Estimated by a model fitted to DFT

* monoclinic hafnium(IV) oxide, Li–vacancy complex (Li_Hf–V_O): estimated HSE06 (remark: shallow levels aren't counted) transition level above valence band (+2/+1) 0.62 eV
* zinc-blende gallium(III) antimonide, Ti–W complex (Ti_Ga–W_Ga): ML-HSE06 (remark: shallow levels aren't counted) transition level above valence band (+1/0) 0.49 eV
* indium gallium zinc oxide (InGaZnO₄) [P2/m, monoclinic], Sc–Zn complex (Sc_Ga–Znᵢ), an ordered alloy: ML-HSE06 (remark: shallow levels aren't counted) transition level above valence band (+2/0) 2.97 eV
* ceria (CeO2) [Fm-3m], P on O's site next to interstitial C: ML-predicted HSE06 (remark: shallow levels aren't counted) transition level above valence band (+5/+3) 1.34 eV
* ZB gallium monoarsenide, P–Zr complex (P_Ga–Zr_Ga): estimated HSE06 (remark: shallow levels aren't counted) transition level above valence band (+3/+1) 0.45 eV
* 2H-WSe2 [P63/mmc], Si on Se's site next to interstitial Cu: ML-predicted HSE06 (remark: shallow levels aren't counted) transition level above valence band (0/-1) 0.63 eV
* wurtzite gallium mononitride [P6₃mc, hexagonal], Sn–N complex (Sn_Ga–Nᵢ): ML-estimated HSE06 (remark: shallow levels aren't counted) transition level above valence band (+1/0) 1.79 eV
* alpha-quartz GeO2 [P3121], Be on Ge's site next to N on O's site: ML-HSE06 (remark: shallow levels aren't counted) transition level above valence band (+2/+1) 1.49 eV
* rutile tin(IV) oxide, Ca–Co complex (Ca_Sn–Coᵢ): ML-predicted HSE06 (remark: shallow levels aren't counted) transition level above valence band (+2/+1) 0.18 eV
* alpha-quartz SiO2 [P3221], Li on Si's site next to N on O's site: ML-HSE06 (remark: shallow levels aren't counted) transition level above valence band (+2/+1) 1.61 eV
* monoclinic ZrO2 [P21/c], Ti on Zr's site next to interstitial Mn: ML-predicted HSE06 (remark: shallow levels aren't counted) transition level above valence band (0/-1) 3.84 eV
* zinc-blende GaP [F-43m], In on Ga's site next to interstitial P: ML-HSE06 (remark: shallow levels aren't counted) transition level above valence band (+1/0) 0.98 eV
* β-trisilicon tetranitride, Fe–Li complex (Fe_Si–Li_Si): ML-HSE06 (remark: shallow levels aren't counted) transition level above valence band (-3/-4) 3.55 eV
* zinc-blende InP [F-43m], Be on In's site next to Cl on P's site: ML-predicted HSE06 (remark: shallow levels aren't counted) transition level above valence band (0/-1) 1.35 eV
* ordered Hf₀.₅Zr₀.₅O₂ [Pc, monoclinic], vacancy–O complex (V_Zr–Oᵢ), an ordered alloy: ML-estimated HSE06 (remark: shallow levels aren't counted) transition level above valence band (0/-2) 1.8 eV
* rock-salt magnesium monoxide, Ag–As complex (Ag_Mg–As_Mg): ML-predicted HSE06 (remark: shallow levels aren't counted) transition level above valence band (0/-2) 5.22 eV
* zircon (ZrSiO₄), As–Mo complex (As_Si–Mo_Zr): ML-predicted HSE06 (remark: shallow levels aren't counted) transition level above valence band (+3/+2) 2.27 eV
* c-elemental silicon, Au–Sn complex (Au_Si–Sn_Si): ML-HSE06 (remark: shallow levels aren't counted) transition level above valence band (0/-1) 0.67 eV
* corundum (aluminum(III) oxide), Ti–Cu complex (Ti_Al–Cuᵢ): ML-predicted HSE06 (remark: shallow levels aren't counted) transition level above valence band (+3/+2) 2.1 eV
* bixbyite diindium trioxide [Ia3̄, cubic], Be–vacancy complex (Be_In–V_O): ML-predicted HSE06 (remark: shallow levels aren't counted) transition level above valence band (+2/+1) 0.52 eV
* rutile titanium(IV) oxide [P4₂/mnm, tetragonal], Sc–Sn complex (Sc_Ti–Sn_Ti): surrogate HSE06 (remark: shallow levels aren't counted) transition level above valence band (0/-1) 0.32 eV
* 4H-carborundum, N–Sr complex (N_C–Sr_Si): ML-estimated HSE06 (remark: shallow levels aren't counted) transition level above valence band (0/-1) 1.2 eV
* carbon (C) [Fd3̄m, cubic], Sn–Fe complex (Sn_C–Feᵢ): ML-predicted HSE06 (remark: shallow levels aren't counted) transition level above valence band (0/-1) 4.18 eV
* α-beryllium monoxide, H–Li complex (Hᵢ–Liᵢ): estimated HSE06 (remark: shallow levels aren't counted) transition level above valence band (0/-2) 9.01 eV